Learned estimates of DFT results (not simulated directly).

Task: estimate the ML-r²SCAN result for Tb₂TeO₆ in I-42m (remark: without LO-TO splitting).
Answer: highest phonon wavenumber at q = 0 (without LO–TO splitting) 746 cm^-1

Task: estimate the ML-r2SCAN+rVV10 result for CaRb₆Br₈ in R-3 (remark: without LO-TO splitting).
Answer: highest phonon wavenumber at q = 0 (without LO–TO splitting) 182 cm^-1

Q: What does ML-r²SCAN give for CaO₂ in I4/mmm (remark: without LO-TO splitting)?
A: The highest phonon wavenumber at q = 0 (without LO–TO splitting) is 929 cm^-1.

Q: What does ML-r²SCAN give for Zn₃Ge₃Pt₂Au₄ in Fd-3m (remark: without LO-TO splitting)?
A: The highest phonon wavenumber at q = 0 (without LO–TO splitting) is 219 cm^-1.

Q: What does ML-r²SCAN give for CaS4O13 in C2/c (remark: without LO-TO splitting)?
A: The highest phonon wavenumber at q = 0 (without LO–TO splitting) is 1429 cm^-1.

Task: estimate the ML-r2SCANh result for CaVAs₂O₈ in C2/m (remark: without LO-TO splitting).
Answer: highest phonon wavenumber at q = 0 (without LO–TO splitting) 968 cm^-1

Task: estimate the ML-r²SCAN result for SnAl4S8 in Im-3 (remark: without LO-TO splitting).
Answer: highest phonon wavenumber at q = 0 (without LO–TO splitting) 431 cm^-1

Q: What does ML-r2SCAN+U give for CrBiSeO₆ in P-31c (remark: without LO-TO splitting)?
A: The highest phonon wavenumber at q = 0 (without LO–TO splitting) is 712 cm^-1.